## Zn$_2$GeTiN$_4$ (I-4, no. 82), migration of the Zn vacancy, ion charge: 2, path: the easiest
ML-r²SCAN on a learned potential's paths results
migration barrier: 1.23 eV

## Ba$_2$CdSe$_3$ (Pnma, no. 62), (100) facet
ML-r2SCAN meta-GGA results
ionization energy: 4.73 eV

## C$_4$H$_5$LiS$_2$ (C2/c, no. 15)
ML-r²SCAN and r²SCAN+rVV10 results
static permittivity: 4.13

## Sr$_3$Rh$_9$Sn$_3$P$_2$ (P-62m, no. 189)
ML-HSE06 hybrid DFT results
estimated band gap: 0.00 eV

## NdY$_3$Al$_4$O$_{12}$ (C2/m, no. 12)
ML-HSE06 hybrid DFT results
electronic permittivity: 3.75

## glassy 55B$_2$O$_3$–27.9CaO–17.1WO$_3$ (mol%)
ML-r²SCAN with HSE06's shift results
remark: a learned potential made the glass; this method failed a lab check
estimated Tauc gap: 4.85 eV

## glassy 75.7ZrO$_2$–18.3Y$_2$O$_3$–5.9TiO$_2$ (mol%)
ML-r²SCAN with HSE06's shift results
remark: a learned potential made the glass; this method failed a lab check
estimated Tauc gap: 4.79 eV

## glassy Al$_{0.43}$Sr$_{0.43}$Zr$_{0.14}$O$_{0.37}$N$_{0.657}$
ML-r²SCAN+rVV10 results
remark: a learned potential made the glass
Young's modulus: 94 GPa